Learned estimates of DFT results for known or invented materials.

Task: estimate the ML-r2SCAN+U result for hexagonal UPr₃O₆Cl₃ (P6₃/m).
Answer: Debye temperature θD from the average phonon frequency 503 K

Task: estimate the ML-r2SCAN+U+rVV10 result for WF4 (P1).
Answer: Debye temperature θD from the average phonon frequency 578 K

Q: What does ML-r²SCAN give for BaLa4V2PdC2O9 (R-3c)?
A: The Debye temperature θD from the average phonon frequency is 609 K.

Task: estimate the ML-r²SCAN result for orthorhombic Cu₅Zr₅Mg₄₂Y₂₈ (Fmm2).
Answer: Debye temperature θD from the average phonon frequency 294 K

Q: What does ML-r²SCAN give for monoclinic CrBiCa₂O₆ (P2₁/c)?
A: The Debye temperature θD from the average phonon frequency is 617 K.

Task: estimate the ML-r²SCAN result for monoclinic CuNa₂P₄O₁₂ (C2/c).
Answer: Debye temperature θD from the average phonon frequency 958 K

Q: What does ML-r²SCAN give for Mn7ScS8 (Fm-3m)?
A: The Debye temperature θD from the average phonon frequency is 349 K.

Q: What does ML-r²SCAN give for triclinic RhCuF₆ (P1̄)?
A: The Debye temperature θD from the average phonon frequency is 578 K.

Q: What does ML-r²SCAN give for cubic AlLi₃C (Pm3̄m)?
A: The Debye temperature θD from the average phonon frequency is 663 K.

Q: What does ML-r2SCAN+rVV10 give for tetragonal BaTe₂ (I4/mcm)?
A: The Debye temperature θD from the average phonon frequency is 163 K.

Task: estimate the ML-r²SCAN result for monoclinic Li₃MoO₇P (C2/m).
Answer: Debye temperature θD from the average phonon frequency 868 K

Q: What does ML-r2SCAN+U give for orthorhombic FeNiSb₄O₁₂ (Cmmm)?
A: The Debye temperature θD from the average phonon frequency is 746 K.

Q: What does ML-r²SCAN give for tetragonal Bi₈B₄BrO₁₆F₃ (P4/mmm)?
A: The Debye temperature θD from the average phonon frequency is 740 K.

Task: estimate the ML-r2SCAN+rVV10 result for cubic Ag₄MnTeSe₅ (I4₁32).
Answer: Debye temperature θD from the average phonon frequency 210 K

Task: estimate the ML-r2SCAN+rVV10 result for orthorhombic LaSeCl (Pnma).
Answer: Debye temperature θD from the average phonon frequency 272 K

Task: estimate the ML-r2SCAN+rVV10 result for rhombohedral ordered ZnS₀.₅Se₀.₅ (R3m).
Answer: Debye temperature θD from the average phonon frequency 354 K

Q: What does ML-r²SCAN give for monoclinic ordered K₀.₅Li₀.₅GaP₄O₁₂ (P2/c)?
A: The Debye temperature θD from the average phonon frequency is 1017 K.

Task: estimate the ML-r2SCAN+rVV10 result for CuH10C10As2O2I (C2).
Answer: Debye temperature θD from the average phonon frequency 1929 K

Task: estimate the ML-r2SCAN+rVV10 result for LiScBeSe3 (R-3m).
Answer: Debye temperature θD from the average phonon frequency 402 K

Task: estimate the ML-r2SCAN+U result for tetragonal TiPb₂O₃ (I4mm).
Answer: Debye temperature θD from the average phonon frequency 499 K

Task: estimate the ML-r²SCAN result for Cs2ZnTe2 (Ibam).
Answer: Debye temperature θD from the average phonon frequency 156 K

Task: estimate the ML-r²SCAN result for scheelite-type KIO₄.
Answer: Debye temperature θD from the average phonon frequency 634 K

Q: What does ML-r2SCAN+rVV10 give for triclinic PdH₂Te₄O₁₄ (P1)?
A: The Debye temperature θD from the average phonon frequency is 978 K.

Task: estimate the ML-r²SCAN result for tetragonal ordered ZnGe₀.₅Si₀.₅As₂ (I4̄).
Answer: Debye temperature θD from the average phonon frequency 374 K